Surrogate-model predictions

{"compound": "HfSi(110) [Pnma] on a Cu(100) [Fm-3m] substrate", "method": "surrogate r2SCAN+rVV10", "work of separation [J/m²]": 2.98}
{"compound": "Y3TaO7(110) [C2221] on an YOF(0001) [R-3m] substrate", "method": "surrogate r2SCAN+rVV10", "work of separation [J/m²]": 1.75}
{"compound": "PdHg(101) [P4/mmm] on a Cu2HgSiSe4(010) [Pmn21] substrate", "method": "surrogate r2SCAN+rVV10", "remark": "this method failed a lab check: work of separation", "work of separation [J/m²]": 0.84}
{"compound": "CoGe2(201) [Cmce] on a HfMo2(110) [Fd-3m] substrate", "method": "surrogate r2SCAN+rVV10", "work of separation [J/m²]": 4.12}
{"compound": "I41/amd Sn(110) on Pm-3m CsCl(100)", "method": "surrogate r2SCAN+rVV10", "remark": "this method failed a lab check: work of separation", "work of separation [J/m²]": 0.23}
{"compound": "CdTe(100) [F-43m] on an AgAlTe2(101) [I-42d] substrate", "method": "surrogate r2SCAN+rVV10", "work of separation [J/m²]": 0.46}
{"compound": "Fd-3m Ti2C(110) on Fm-3m Mg2Si(110)", "method": "surrogate r2SCAN+rVV10", "remark": "this method failed a lab check: work of separation", "work of separation [J/m²]": 2.94}
{"compound": "YSi(010) [Cmcm] on an IrO2(101) [P42/mnm] substrate", "method": "surrogate r2SCAN+rVV10", "work of separation [J/m²]": 3.24}
{"compound": "P-4m2 HgCdTe2(100) [zincblende (110)] on Cc Ga2Se3(010)", "method": "surrogate r2SCAN+rVV10", "work of separation [J/m²]": 0.39}
{"compound": "In(101) [I4/mmm] on a Mg2Ge(110) [Fm-3m] substrate", "method": "surrogate r2SCAN+rVV10", "remark": "this method failed a lab check: work of separation", "work of separation [J/m²]": 1.04}
{"compound": "YbIn(110) [Pm-3m] on a VH2(110) [Fm-3m] substrate", "method": "surrogate r2SCAN+rVV10", "work of separation [J/m²]": 2.07}
{"compound": "Nb(110) [Im-3m] on a ThOS(001) [P4/nmm] substrate", "method": "surrogate r2SCAN+rVV10", "remark": "this method failed a lab check: work of separation", "work of separation [J/m²]": 2.4}
{"compound": "P6/mmm BaAg5(0001) on R-3m Pt3Te4(0001)", "method": "surrogate r2SCAN+rVV10", "work of separation [J/m²]": 1.09}
{"compound": "HgIn(10-14) [R-3m] on a BaNiF6(11-20) [R-3m] substrate", "method": "surrogate r2SCAN+rVV10", "remark": "this method failed a lab check: work of separation", "work of separation [J/m²]": 1.79}
{"compound": "PdTe(10-11) [P63/mmc] on a Pt6Si5(001) [P21/m] substrate", "method": "surrogate r2SCAN+rVV10", "work of separation [J/m²]": 2.04}
{"compound": "LiAlGe(110) [F-43m] on a CuAlS2(110) [I-42d] substrate", "method": "surrogate r2SCAN+rVV10", "work of separation [J/m²]": 0.75}
{"compound": "ZnS(110) [F-43m] on an IrSb3(110) [Im-3] substrate", "method": "surrogate r2SCAN+rVV10", "work of separation [J/m²]": 0.68}
{"compound": "P-3m1 Zr5Te6(10-11) on F-43m ZnSe(110)", "method": "surrogate r2SCAN+rVV10", "remark": "this method failed a lab check: work of separation", "work of separation [J/m²]": 0.47}
{"compound": "Ti(0001) [P63/mmc] on an AlInAs2(100) [P-4m2] [zincblende (110)] substrate", "method": "surrogate r2SCAN+rVV10", "remark": "this method failed a lab check: work of separation", "work of separation [J/m²]": 2.61}
{"compound": "Re(0001)/BaSO4(100) stack", "method": "surrogate r2SCAN+rVV10", "remark": "this method failed a lab check: a work of adhesion's change between two substrates", "work of separation [J/m²]": 0.67}
{"compound": "GaAs(111)A [F-43m] on a TlInS2(0001) [P63/mmc] substrate", "method": "surrogate r2SCAN+rVV10", "work of separation [J/m²]": 0.32}
{"compound": "Pm-3m TiIr3(111) on Fm-3m K2Se(111)", "method": "surrogate r2SCAN+rVV10", "remark": "this method failed a lab check: work of separation", "work of separation [J/m²]": 0.84}
{"compound": "Fm-3m Au(111) on F-43m CuBr(111)A", "method": "surrogate r2SCAN+rVV10", "remark": "this method failed a lab check: work of separation", "work of separation [J/m²]": 1.13}
{"compound": "Tl(0001)/corundum-type In2O3(11−20) stack", "method": "surrogate r2SCAN+rVV10", "remark": "this method failed a lab check: a work of adhesion's change between two substrates", "work of separation [J/m²]": 0.79}
{"compound": "Fdd2 Y3Ge5(001) on P63mc MoN(10-10)", "method": "surrogate r2SCAN+rVV10", "work of separation [J/m²]": 2.49}
{"compound": "VB2(10-11) [P6/mmm] on a Fe(110) [Im-3m] substrate", "method": "surrogate r2SCAN+rVV10", "work of separation [J/m²]": 4.71}
{"compound": "YB2(10-11) [P6/mmm] on a CaMoO4(001) [I41/a] substrate", "method": "surrogate r2SCAN+rVV10", "remark": "this method failed a lab check: work of separation", "work of separation [J/m²]": 1.41}
{"compound": "Ti2O(10-10) [P-3m1] on a TlBiTe2(10-14) [R-3m] substrate", "method": "surrogate r2SCAN+rVV10", "remark": "this method failed a lab check: work of separation", "work of separation [J/m²]": 2.61}
{"compound": "PbTiO3(100) [P4mm] on a Bi2GeO5(110) [Cmc21] substrate", "method": "surrogate r2SCAN+rVV10", "work of separation [J/m²]": 1.38}
{"compound": "P4/mmm TiAlN2(001) [rock salt (100)] on Pm-3m FeCo(110)", "method": "surrogate r2SCAN+rVV10", "work of separation [J/m²]": 3.02}
{"compound": "Fm-3m Pd(111) on F-43m ZnS(111)A", "method": "surrogate r2SCAN+rVV10", "remark": "this method failed a lab check: work of separation", "work of separation [J/m²]": 1.97}
{"compound": "Pd(111)/PbO(001) stack", "method": "surrogate r2SCAN+rVV10", "remark": "this method failed a lab check: a work of adhesion's change between two substrates", "work of separation [J/m²]": 1.32}